Estimates, from a fitted model

Columns: ML-estimated band gap energy [eV]; ML-estimated formation energy [eV/atom]; ML-estimated Debye temperature [K]; ML-estimated bulk modulus [GPa]
Zn₀.₉Cd₀.₁S = 3.39 -1.0 325 75
MgNi₃O₄ = 3.85 -1.7 656 184
Rb₂CdSi = 0.84 -0.10 145 14.8
RbSmCdTe₃ [#63] = 1.75 -1.2 144 20.5
CeCd₃As₀.₁₅P₂.₈₅ = 0.74 -0.63 260 63
Pd₃Tm₂.₂₅Bi₀.₇₅O₁₀.₅ = 1.24 -1.8 410 183
SiSb0.8Bi0.2Te3 = 0.47 -0.17 175 31.3
Ga₁.₆Cu₀.₃₅S₂.₆₅ = 2.55 -0.9 324 58